Machine-learning estimates, not calculations

trigonal HfTe2(0001)/rhombohedral NaYS2(10-11); estimated r2SCAN+rVV10 (remark: this method failed a lab check: work of separation); W_sep: 0.26 J/m2
tetragonal Sn(110)/rhombohedral CdCN2(11-20); estimated r2SCAN+rVV10 (remark: this method failed a lab check: work of separation); W_sep: 0.68 J/m2
fcc Ni(111)/cubic Pd16S7(110); estimated r2SCAN+rVV10; W_sep: 3.11 J/m2
La(001) bonded to S-terminated Ti2SC(0001); estimated r2SCAN+rVV10 (remark: this method has passed no lab check, and failed one on pairs that react); W_sep: 2.78 J/m2
Td-TaIrTe4(001)/fcc Co(100); estimated r2SCAN+rVV10; W_sep: 1.42 J/m2
CrB-type NiB(111)/rhombohedral SrCN2(01-12); estimated r2SCAN+rVV10 (remark: this method failed a lab check: work of separation); W_sep: 0.86 J/m2
Mg(0001) on MgSiN2(100) (β-NaFeO2 structure); estimated r2SCAN+rVV10 (remark: this method failed its lab check); W_sep: 1.48 J/m2
Pm-3m ScRh3(111) on P-6m2 WN(0001); estimated r2SCAN+rVV10; W_sep: 6.34 J/m2
I41/a CaMoO4(101) on Aea2 Si2CN4(100); estimated r2SCAN+rVV10; W_sep: 0.91 J/m2
Fm-3m Rh(100) on I-4 Ni3P(110); estimated r2SCAN+rVV10; W_sep: 3.72 J/m2
monoclinic Co2Al9(101)/fcc Pt(100); estimated r2SCAN+rVV10; W_sep: 5.2 J/m2
Pm-3m MgAg(100) on Im-3m Nb(111); estimated r2SCAN+rVV10; W_sep: 2.8 J/m2